crystal, symmetry, system, method, surface energy γ [J m⁻²]
cubic InNi3Si, Pm-3m, (211) surface plane, ML-DFT (PBEsol), 1.56
monoclinic Ag3Ni2La4, P2/m, (010) surface plane, ML-r2SCAN meta-GGA, 0.84
monoclinic La2Be2O5 (lanthanum beryllate), C2/c, (11-1) surface plane, ML-r2SCAN meta-GGA, 1.18
hexagonal Ni2ScB, P6_222, (10-10) surface plane, ML-r2SCAN meta-GGA, 2.27
hexagonal GeSi2, P6mm, (10-11) surface plane, ML-r2SCAN meta-GGA, 1.44
ScZrMn4, F-43m, (311) surface, ML-r2SCAN meta-GGA, 1.82
hexagonal NbAuS2, P-6m2, (0001) surface plane, ML-r2SCAN meta-GGA, 0.78
Cu3Sc2AlO6, I41/acd, (110) surface, ML-r2SCAN+rVV10, 1.22
orthorhombic IrNi2Co6, Immm, (010) surface plane, ML-DFT-LDA, 2.85
tetragonal TlLiBr4, I-4, (100) surface plane, ML-r2SCAN+rVV10, 0.17
trigonal BiSnZnCdSbTe, P3m1, (01-13) surface plane, ML-r2SCAN+rVV10, 0.47
CsGdSiS4, P212121, (100) surface, ML-r2SCAN+rVV10, 0.34
Y2ZnAs2, C2/m, (100) surface, ML-r2SCAN meta-GGA, 0.83
triclinic LiH4IO6·H2O, P-1, (001) surface plane, ML-r2SCAN meta-GGA, 0.26
cubic Tc3Pd2Mg, Fd-3m, (111) surface plane, ML-r2SCAN meta-GGA, 1.79
monoclinic Ge2Ta2O9, C2/m, (311) surface plane, ML-r2SCAN meta-GGA, 0.94